{"formula": "Fm-3m TiN (100) contact on P-62m CaAgN (10-10)", "xc": "ML-r²SCAN+rVV10 with HSE06 band edges", "remark": "this method failed a lab check", "electron barrier [eV]": -0.2}
{"formula": "P6₃/mmc AuSn (10-11) contact on Cmcm CaPtO₃ (010)", "xc": "ML-r²SCAN+rVV10 with HSE06 band edges", "remark": "this method failed a lab check", "electron barrier [eV]": 1.3}
{"formula": "Pm-3n Nb₃Pt (111) contact on Pbca ZnAs (001)", "xc": "ML-r²SCAN+rVV10 with HSE06 band edges", "remark": "this method failed a lab check", "electron barrier [eV]": 0.8}
{"formula": "I4/mcm W2B(001) on P4/nmm PbClF(001)", "xc": "ML-r²SCAN+rVV10 with HSE06 band edges", "remark": "this method failed a lab check", "electron barrier [eV]": 1.0}